Estimates for ideal, clean interfaces

| compound | method | remark | result |
|---|---|---|---|
| tetragonal AlInP$_{2}$(100) [zincblende (110)]/orthorhombic PbZrO$_{3}$(001) | surrogate r²SCAN+rVV10 | - | separation work 1.2 J/m² |
| hexagonal Hf(0001)/orthorhombic LaInO$_{3}$(110) | surrogate r²SCAN+rVV10 | this method failed a lab check: work of separation | separation work 3.6 J/m² |
| Ag(001)/SiO$_{2}$(001) (α-cristobalite structure) stack | surrogate r²SCAN+rVV10 | this method failed a lab check: a work of adhesion's change between two substrates | ideal work of separation (W$_{sep}$) 1.1 J/m² |
| Fm-3m Li2O(111) on Pnma Ca3AsN(110) | surrogate r²SCAN+rVV10 | - | separation work 0.7 J/m² |